Estimates, from a fitted model

For each compound: ML-estimated formation enthalpy [eV/atom]; ML-estimated volume per atom [Å³]
UGeSe₄ | -0.92 26